Approximate values from a learned model for real and hypothetical materials.

V3InGa5Ru4W [#123] was studied in ML-r2SCAN meta-GGA, where its light transmittance τv of a 10 nm layer equals 17 %.
Within ML-r2SCAN+rVV10 and r2SCAN, Li8Zn2SbAsSe3 [#9] is found to have a maximum k_t² of 1.1 %.
Within ML-r2SCAN meta-GGA, ZnSeO3 [#62] is found to have a total intensity of the IR-active modes of 2905 km/mol.
Mn3Zn18Ni5Pt2O32 [#4] was studied in ML-r2SCAN+U, where its C66 equals 59 GPa.
Within ML-r2SCAN meta-GGA, Hf4TlSn [#123] is found to have a ρ0λ along the best axis of 13 ×10⁻¹⁶ Ω m².
Within ML-r2SCAN and HSE06, Sr3YRhO6 [R-3c] is found to have a wavenumber ν̃ of the most intense IR line of 431 cm⁻¹.
Within ML-r2SCAN meta-GGA, Sr3Ga9Cu10Pd2 [P-42m] is found to have a reflectance (λ = 450 nm) of 54 %.
Within ML-r2SCAN meta-GGA, Hf4PdSn2 [Cm] is found to have an rms electron group velocity at EF of 3.2 ×10⁵ m/s.
Ta3SbGa2 [P63/mmc] was studied in ML-r2SCAN meta-GGA, where its energy of the lowest-lying plasmon equals 19 eV.
Within ML-r2SCAN+rVV10, amorphous Ta45B36Si19 oxide (remark: a learned potential made the glass) is found to have an average cation CN of 4.4.
GdSb2O4I [#123] was studied in ML-HSE06 hybrid DFT, where its predicted direct band gap equals 1.9 eV.
Within ML-r2SCAN meta-GGA, Y2Hf6In3GaC4 [#166] is found to have an ε2^inter(0.75 eV) of 25.